Estimates from a network trained on simulations for materials that may not exist.

Cs<sub>4</sub>MoH<sub>14</sub>Ir (space group C2/c) was studied in ML-DFT-HSE06, where its predicted minimum direct energy gap equals 2.91 eV.
Within ML-DFT-r2SCAN, CsGaW2O8 (space group C2/c) is found to have a highest zone-centre LO frequency of 1006 cm-1.
FeTiAsO6 (space group P42nm) was studied in ML-r²SCAN+U, where its C<sub>11</sub> equals 308 GPa.
V<sub>4</sub>Mo<sub>3</sub>Sn (space group P4/mmm) was studied in ML-DFT-r2SCAN, where its electronic density of states at the Fermi level N(E<sub>F</sub>) equals 0.570 per eV per atom.
Within ML-r²SCAN + SOC, Sr<sub>5</sub>As<sub>2</sub>P<sub>6</sub> (space group C2/m) is found to have a r2SCAN-calculated gap including spin-orbit effects of 1.32 eV.
Ruddlesden–Popper Ho<sub>2</sub>Ti<sub>2</sub>O<sub>5</sub>S<sub>2</sub> was studied in ML-r²SCAN shifted to the HSE06 gap, where its optical anisotropy Δn (589 nm) equals 0.027.
NpGe (space group Fm-3m) was studied in ML-r²SCAN+rVV10, where its solar absorptance α<sub>s</sub> (opaque) equals 54.1 %.
Within ML-r²SCAN+rVV10, PbH<sub>5</sub>C<sub>2</sub>AsO<sub>3</sub> (space group P-6m2) is found to have a vib. free energy (298 K) of 149 meV per atom.